Estimates from a network trained on simulations for possibly hypothetical materials.

With ML-HSE, we obtain for Sn₂TiMo₄Se₁₄ [P312, No. 149] a predicted energy band gap of 0.32 eV.

Calculations on a neutral magnesium vacancy (VMg) in Mg₁₄CdNiO₁₆ [P4/mmm, No. 123] (Mg-rich regime) with ML-r²SCAN yield a formation enthalpy of 6.98 eV.

Calculations on Ra3CuPtO6 [C2/c] with ML-HSE yield a high-frequency dielectric constant of 4.45.

With ML-HSE, we obtain for CrTeSe₄ [Pmmm, No. 47] a predicted energy band gap of 0.00 eV.

With ML-r²SCAN, we obtain for crystalline ZrC/a-Al₂O₃ (remark: a learned potential made the glass) a rigid work of separation of 1.63 J/m2.

Calculations on LiY₃Ga₂ [P4/mmm, No. 123] with ML-r²SCAN yield a Drude plasma frequency of 2.48 eV.

With ML-r2SCAN with HSE06's shift, we obtain for Si-La-Al-Hf-O glass (cation ratio Si:La:Al:Hf = 53:22:16:9) (remark: a learned potential made the glass; this method failed a lab check) a predicted Tauc gap energy ET of 6.42 eV.

Calculations on W(110) in contact with rhombohedral trifluoride-type AlF₃(101̄0) with ML-r2SCAN+rVV10 with HSE06 band edges yield an electron barrier height of 3.36 eV.

With an ML model of the study of a defect (r2SCAN, against HSE06's band edges), we obtain for a hydrogen interstitial (Hᵢ) in SrGeO₂ [P4/n, No. 85] (remark: further charges may be stable) an energy of formation of the defect with the Fermi energy at the gap centre, in the growth limit that favours it of 1.25 eV.

With ML-HSE06 + SOC, we obtain for the interface of In₀.₅₆₂₅Al₀.₄₃₇₅As₀.₉₃₇₅Sb₀.₀₆₂₅ with Zn₀.₃₇₅Mg₀.₆₂₅Se on GaAs₀.₇₅Sb₀.₂₅(001) (remark: this method failed a lab check) a conduction band offset ΔEc (positive if lower in In₀.₅₆₂₅Al₀.₄₃₇₅As₀.₉₃₇₅Sb₀.₀₆₂₅) of 0.31 eV.

With ML-r²SCAN, we obtain for Ca₃LaB₂₄ [Cmmm, No. 65] a predicted energy band gap of 0.00 eV.

Calculations on an amorphous SiO₂/HfO₂ gate stack with 3.6×10¹⁴ cations/cm² in its 50% Ge–50% Sn oxide dipole layer with ML-r²SCAN (remark: a learned potential made the glass; this method failed a lab check; the HfO2 is largely crystalline) yield a Vth shift of -0.062 V.

With ML-r2SCAN+rVV10, we obtain for Ca₅Zn₂In₂Bi₁₂ [P4̄m2, No. 115] a predicted energy band gap of 0.00 eV.

With ML-r²SCAN, we obtain for AlTeS₂ [R3̄m, No. 166] a heat of formation of -0.67 eV/atom.

With ML-r²SCAN, we obtain for V as a dilute alloying solute in α-aluminium a solution energy relative to the elemental solute of -0.74 eV.

Calculations on BaTiP₂S₈ [P1, No. 1] with ML-r²SCAN (remark: without LO-TO splitting) yield a highest optical phonon frequency at Γ of 603 cm-1.